A fitted model's guesses for possibly hypothetical materials.

At the ML-DFT-r2SCAN level, neodymium indate perovskite (remark: 4f levels left out) shows an estimated electronic band gap of 3.4 eV.
At the ML-DFT-r2SCAN level, amorphous SiO2/HfO2 with an oxide layer of 75% Lu and 25% La (remark: a learned potential made the glass; this method failed a lab check; the HfO2 is largely crystalline) shows a ΔVt of -0.35 V.